Estimates, from a fitted model

# ML-estimated bandgap [eV]; ML-estimated volume modulus [GPa]; ML-estimated shear modulus [gigapascals]
Cu2PdSiO4: 1.9 116 36.5
PV0.6Os0.4S: 0.34 115 77
Cs2NaNdCl5.4F0.6: 6.8 21.8 11.4
Ca2GeS4: 3.0 44.4 20.4
Gd2Tc6MoO26: 2.6 47.3 22.6
Mg0.87Fe0.13O: 3.8 162 112
Tl2HfS3: 1.4 31.4 17.2
TaN2H: 2.2 146 73
KGa7Co3Se12S2: 1.9 40.8 20.6
K0.95Rb0.05I: 6.0 12.1 5.8
Ga1.88Tb0.12O3: 5.0 190 79
Tl6HgTe4: 0.41 25.5 10.8
Ca5Ge3Te2O17: 4.6 138 70
Mn2PBrO4: 5.0 75 32.2
Li0.4Cs0.6InMo2O8: 3.9 28.8 16.7
BaCdGeS4: 3.3 35.1 17.6
Ba2MnFeO5 (Pnma): 1.7 105 47.1
Ga0.98In0.02P: 2.3 85 53
BaZnTeO (Cmcm): 2.7 48.4 24.4
La0.9Nd0.1Dy3S6: 2.3 78 35.7
NaSnBO4: 4.2 90 44.2
Rb4Pb0.06Sn0.94I6: 2.8 9.7 5.2
Sr0.99Sn0.01Ta2O6 (P21/c): 3.7 145 80
Na8SN2: 1.5 29.6 16.8
CsDyCdTe3: 1.8 19.6 12.0
Cs0.08Rb1.92Ti2O5: 4.0 61 29.6
SrCuTeTa: 0.8 64 33.4
HoSI (Pmmn): 3.6 23.4 14.2
KZrInS4: 2.2 31.4 16.0
Cs2.9Rb0.1Bi2Br9: 2.6 12.1 6.9
GaP0.87Sb0.13: 1.9 82 51
K0.3Tl0.7BiSe2 (R-3m): 0.44 37.8 19.4